| compound | space group | method | wavelength (dip in reflectance) [nm] |
|---|---|---|---|
| YAg2Si2 | I4/mmm | ML-r2SCAN | 517 |
| monoclinic Sr12MgZn2Pt6 | C2/m, #12 | ML-r2SCAN | 423 |
| hexagonal TbNiP | P6_3/mmc, #194 | ML-r2SCAN | 417 |
| orthorhombic Zr2GaN | Cmcm, #63 | ML-r2SCAN | 584 |